compound, symmetry, case, method, VBM depth below vacuum [eV]
beryllium mercury telluride (Be₂HgTe₃), "Cc, #9", "(010) slab, from the bulk band edges", ML-HSE06 hybrid DFT, 5.44